Surrogate-model predictions

ZrMo$_2$(110) on MnS(100); ML-estimated r2SCAN+rVV10 (remark: this method failed a lab check: work of separation); work of separation per unit area 2.42 J m⁻²
Ti$_2$GaN(0001) on YH$_2$(110); ML-estimated r2SCAN+rVV10; work of separation per unit area 2.03 J m⁻²
Cr$_2$AlC(0001) on GeS(100); ML-estimated r2SCAN+rVV10 (remark: this method failed a lab check: work of separation); work of separation per unit area 2.66 J m⁻²
P63/mmc Nb2GaC(0001) on Cmcm CaSO4(001); ML-estimated r2SCAN+rVV10 (remark: this method failed a lab check: work of separation); work of separation per unit area 0.87 J m⁻²
Cd(0001) on Hf$_2$N$_2$S(0001); ML-estimated r2SCAN+rVV10 (remark: this method failed a lab check: work of separation); work of separation per unit area 0.67 J m⁻²
Ag$_2$GeS$_3$(110) on hexagonal MoTe$_2$(0001); ML-estimated r2SCAN+rVV10; work of separation per unit area 0.3 J m⁻²
RbLaS2(0001) grown on bismuth telluride (0001); ML-estimated r2SCAN+rVV10; work of separation per unit area 0.23 J m⁻²
NbP(001) on LaYO$_3$(100); ML-estimated r2SCAN+rVV10 (remark: this method failed a lab check: work of separation); work of separation per unit area 2.44 J m⁻²
Ni$_3$Sn$_4$(20$\bar{1}$) on Zr$_2$Si(101); ML-estimated r2SCAN+rVV10; work of separation per unit area 3.03 J m⁻²
ScS(100) on TiIr$_3$(110); ML-estimated r2SCAN+rVV10; work of separation per unit area 3.48 J m⁻²
R-3m Sb(01-15) on F-43m GaSb(110); ML-estimated r2SCAN+rVV10 (remark: this method failed a lab check: work of separation); work of separation per unit area 0.46 J m⁻²
ScGe(001) on CuTe(001); ML-estimated r2SCAN+rVV10; work of separation per unit area 0.77 J m⁻²
Ti$_2$AlN(0001) on Zr$_3$GeO$_8$(103); ML-estimated r2SCAN+rVV10 (remark: this method failed a lab check: work of separation); work of separation per unit area 3.92 J m⁻²
P-4m2 HgCdTe2(100) [zincblende (110)] on R-3m CuRhO2(10-14); ML-estimated r2SCAN+rVV10; work of separation per unit area 1.03 J m⁻²
Cu$_3$VS$_4$(110) on BiFeO$_3$(11$\bar{2}$0); ML-estimated r2SCAN+rVV10; work of separation per unit area 1.06 J m⁻²
PdHg(110) on orthorhombic CsPbBr$_3$(010); ML-estimated r2SCAN+rVV10 (remark: this method failed a lab check: work of separation); work of separation per unit area 0.62 J m⁻²
NiAl(111) on MgMoO$_4$(010); ML-estimated r2SCAN+rVV10 (remark: this method failed a lab check: work of separation); work of separation per unit area 0.7 J m⁻²
NiS(02$\bar{2}$1) on KMgF$_3$(100); ML-estimated r2SCAN+rVV10 (remark: this method failed a lab check: work of separation); work of separation per unit area 0.27 J m⁻²
Pm-3m VRh3(100) on P6/mmm TaB2(0001); ML-estimated r2SCAN+rVV10; work of separation per unit area 6.06 J m⁻²
TiSi$_2$(010) (Fddd) on Ti$_5$Al$_2$C$_3$(0001); ML-estimated r2SCAN+rVV10; work of separation per unit area 4.04 J m⁻²
Cmcm HfSi2(010) on Pm-3m Ti3AlN(100); ML-estimated r2SCAN+rVV10; work of separation per unit area 3.52 J m⁻²
Pm-3m TiTc(100) on I-4 Cu2ZnSnS4(001); ML-estimated r2SCAN+rVV10 (remark: this method failed a lab check: work of separation); work of separation per unit area 3.3 J m⁻²
Mg(0001) on hexagonal CdS(0001)A; ML-estimated r2SCAN+rVV10 (remark: this method failed a lab check: work of separation); work of separation per unit area 1.27 J m⁻²
CoGe(110) on Pd(110); ML-estimated r2SCAN+rVV10; work of separation per unit area 3.89 J m⁻²
Li(100) on Pd$_3$Sn(111); ML-estimated r2SCAN+rVV10; work of separation per unit area 2.08 J m⁻²
RbN$_3$(100) on Cu$_2$HgSiTe$_4$(103); ML-estimated r2SCAN+rVV10; work of separation per unit area 0.36 J m⁻²
Sc$_5$Ge$_3$(10$\bar{1}$0) on Mg$_2$GeO$_4$(110); ML-estimated r2SCAN+rVV10 (remark: this method failed a lab check: work of separation); work of separation per unit area 3.32 J m⁻²
TaON(100) on PbTe(100); ML-estimated r2SCAN+rVV10; work of separation per unit area 0.46 J m⁻²
ZrIr$_3$(111) on BaNbO$_3$(111); ML-estimated r2SCAN+rVV10; work of separation per unit area 4.38 J m⁻²
Nb$_2$GaC(0001) on cubic SrZrO$_3$(100); ML-estimated r2SCAN+rVV10 (remark: this method failed a lab check: work of separation); work of separation per unit area 1.82 J m⁻²
Sn(100) on TiB(101) (FeB structure); ML-estimated r2SCAN+rVV10 (remark: this method has passed no lab check, and failed one on pairs that react); interface separation energy 2.3 J m⁻²
Mn$_2$Au(001) on Hf$_2$Si(101); ML-estimated r2SCAN+rVV10; work of separation per unit area 3.43 J m⁻²